Learned estimates of DFT results for real and hypothetical materials (not simulated directly)

Calculations on tetragonal YPtSi [I4₁md, no. 109] with ML-DFT (r2SCAN) yield a bulk modulus of 133 GPa.